All values below are estimates from a machine-learned model of what the named method would give, not calculations or measurements. Some random noise has been added.

This section concerns Pd_i-Te_O in monoclinic hafnium(IV) oxide (P2_1/c), whose binding energy for neutral defects (positive = bound) in ML-predicted hybrid DFT (HSE06) is 0.77 eV.
Our ML-predicted hybrid DFT (HSE06) estimate of the association energy for neutral defects (energy cost of separating the pair) for Zn on Ge's site next to interstitial S in alpha-quartz GeO2 (P3121) is 4.2 eV.
In the ML-predicted hybrid DFT (HSE06) description of interstitial Ru next to interstitial vanadium in bixbyite In2O3 (Ia-3), the E_b (neutral pair from neutral constituents, positive means attraction) is about 1.6 eV.
According to ML-predicted hybrid DFT (HSE06), the complex binding energy (neutral pair from neutral constituents, > 0 is attractive) for Pt_Si–Crᵢ in 4H-SiC equals about 3.44 eV.
According to ML-predicted hybrid DFT (HSE06), the binding energy (positive if they attract) (between neutral defects) for interstitial W next to interstitial Zr in cubic BAs (F-43m) equals 1.9 eV.
With ML-predicted hybrid DFT (HSE06), the pair binding energy for neutral defects (isolated defects minus complex) for Mg on Ga's site next to interstitial Sc in zinc-blende GaSb (F-43m) is about 1.7 eV.
With exchange and correlation described by ML-predicted hybrid DFT (HSE06), the association energy (> 0 is attractive) for neutral pair from neutral constituents for the sulfur-silver pair (S_{i}–Ag_{i}) in GaN (gallium nitride) is 2.35 eV.
The predicted binding energy (neutral pair relative to its separate neutral parts, positive if bound) for single-layer MoSe2 containing the Ta_Mo substitutional defect and an added Pt atom on top of the layer as nearest neighbours, using ML-predicted hybrid DFT (HSE06), is about 1.6 eV.
In the case of Sb on O's site next to interstitial Cr in HfZrO4 (Pc, an ordered alloy), the E_bind (neutral defects, positive = bound) from ML-predicted hybrid DFT (HSE06) is 3.0 eV.
Evaluating the E_b for neutral defects (positive = bound) for a nearest-neighbor Zn(Be)–Ru(i) pair in wurtzite beryllium monoxide (P63mc) with ML-predicted hybrid DFT (HSE06) gives 1.09 eV.
For the binding energy (positive if they attract) (between neutral defects) for an Ag–Bi defect pair (Ag_La–Bi_La) in hexagonal lanthana, the ML-predicted hybrid DFT (HSE06) value is 3.32 eV.
Property: binding energy (positive if they attract) (between neutral defects); system: the Re_Al–Niᵢ center in θ-Al₂O₃ (C2/m, No. 12); ML-predicted hybrid DFT (HSE06) value: 1.7 eV.
ML-predicted hybrid DFT (HSE06) predicts the binding energy (neutral pair relative to its separate neutral parts, positive if bound) for substitutional Br on the S site adjacent to Cl occupying one S site in single-layer WS2 to be 1.2 eV.
For a complex of the Li interstitial and the Mo interstitial in GaN, we find the ML-predicted hybrid DFT (HSE06) binding energy (positive means attraction) for neutral pair from neutral constituents to be 0.8 eV.
In ML-predicted hybrid DFT (HSE06), the binding energy for neutral pair from neutral constituents (isolated defects minus complex) associated with interstitial Pd next to interstitial Zr in cubic Sc2O3 (Ia-3) is 1.5 eV.
Next is a pair made of a Cu dopant on a Cd site and an interstitial Al atom in zinc-blende cadmium telluride, where ML-predicted hybrid DFT (HSE06) puts the binding energy (positive means attraction) for neutral defects at 1.8 eV.
For interstitial Nb next to interstitial vanadium in Si2N2O (Cmc21), ML-predicted hybrid DFT (HSE06) gives the association energy (positive if bound) for neutral defects as 2.4 eV.
We consider an In–Zn defect pair (In_Zn–Zn_i) in zincblende ZnSe (F-43m), for which the ML-predicted hybrid DFT (HSE06) complex binding energy (energy cost of separating the pair) for neutral pair from neutral constituents is about 0.5 eV.
